Rough figures, taken from calculations and perturbed at random.

Density functional theory with approximate r2SCAN puts the binding energy (positive if they attract) (Ga_Al(0) + H_i(-1) → Ga_Al–H_i(-1)) for the H interstitial complexed with Al-site Ga in α-Al2O3 (R-3c, No. 167) at 0.20 eV.
The binding energy (positive if they attract) (Fermi level at the host's own trapped hole's level) that approximate HSE06 assigns to Zr-site Ga complexed with Zr-site Ga in m-ZrO2 (remark: the host may rearrange around Ga_Zr(+2)) is about 0.96 eV.
The approximate HSE06 value of the binding energy (positive if they attract) (Fermi level at the valence band's top) for the O interstitial complexed with Si-site Mg in beta-Si3N4 (remark: Mg_Si–O_i(+1) can rearrange into a lower defect; Mg_Si–O_i can rearrange into a lower defect) is about 1.6 eV.
System: Hf-site Si complexed with Hf-site Ba in baddeleyite-type HfO2 (remark: the host may rearrange around Ba_Hf–Si_Hf(0); the host may rearrange around Ba_Hf(0)); functional: approximate PBE0; binding energy (positive if they attract) (Ba_Hf(0) + Si_Hf(0) → Ba_Hf–Si_Hf(0)): about 2.00 eV.
The binding energy (positive if they attract) (Si_Hf(0) + N_i(+2) → Si_Hf–N_i(+2)) obtained with approximate r2SCAN for the N interstitial complexed with Hf-site Si in monoclinic HfO2 (remark: N_i can rearrange into a lower defect) is 1.87 eV.
Note on Si-site P complexed with O-site N in zircon (ZrSiO4): binding energy (positive if they attract) (N_O(-1) + P_Si(-1) → N_O–P_Si(-2)) with approximate HSE06 is 0.15 eV.
Note on B on Ga's site next to C on As's site in zinc-blende GaAs (F-43m): binding energy (positive if they attract) (Fermi level at the valence band's top) with approximate HSE06 is -0.22 eV.
For reference, the approximate r2SCAN binding energy (positive if they attract) (Ge_Ga(+1) + Mn_Ga(0) → Ge_Ga–Mn_Ga(+1)) for Ge on Ga's site next to Mn on Ga's site in wurtzite GaN (P63mc) is about 0.09 eV.
The value we adopt for the approximate r2SCAN binding energy (positive if they attract) (N_O(+1) + Zr_Al(+1) → N_O–Zr_Al(+2)) of Al-site Zr complexed with O-site N in alpha-Al2O3 (R-3c, No. 167) is about 0.08 eV.
Question: For Mg-site Ti complexed with Mg-site B in rock-salt MgO (remark: B_Mg–Ti_Mg can rearrange into a lower defect), what is the binding energy (positive if they attract) (B_Mg(0) + Ti_Mg(0) → B_Mg–Ti_Mg(0)) in approximate HSE06? Answer: 0.19 eV.
At the approximate HSE06 level, the binding energy (positive if they attract) (Fermi level at mid-gap) for Al-site Y complexed with Al-site Ge in w-AlN is about -0.02 eV.
Property: binding energy (positive if they attract) (Ca_La(-1) + v_Al(+2) → Ca_La–v_Al(+1)); system: Ca on La's site next to a vacancy of Al in rhombohedral LaAlO3 (R-3c) (remark: the host may rearrange around Ca_La–v_Al(+1); a lower state of Ca_La–v_Al(+1) may be missing; the host may rearrange around v_Al(+2); a lower state of v_Al(+2) may be missing); approximate HSE06 value: about 1.84 eV.
Approximate PBE0 | Ga-site Zr complexed with Ga-site Li in monoclinic Ga2O3 | binding energy (positive if they attract) (Li_Ga(0) + Zr_Ga(+1) → Li_Ga–Zr_Ga(+1)) | 0.2 eV
Property: binding energy (positive if they attract) (Fermi level at the conduction band's bottom); system: S on O's site next to interstitial H in monoclinic HfO2 (P21/c) (remark: a level of S_O–H_i may be missing); approximate HSE06 value: 0.4 eV.
For reference, the approximate HSE06 binding energy (positive if they attract) (Fermi level at mid-gap) for C on Al's site next to Ge on Al's site in α-Al2O3 (R-3c) is 0.7 eV.
For the binding energy (positive if they attract) (Fermi level at mid-gap) for Zn-site Si complexed with Zn-site Na in B4 ZnO (remark: a level of Na_Zn may be missing), the approximate HSE06 value is 1.3 eV.
Note on a vacancy on the Mo sublattice complexed with Mo-site Ta in 2H-MoS2: binding energy (positive if they attract) (Ta_Mo(-1) + v_Mo(-1) → Ta_Mo–v_Mo(-2)) with approximate r2SCAN is -0.03 eV.
The binding energy (positive if they attract) (Hf_Al(-1) + La_Al(0) → Hf_Al–La_Al(-1)) that approximate HSE06 assigns to Al-site La complexed with Al-site Hf in α-Al2O3 is about 0.7 eV.
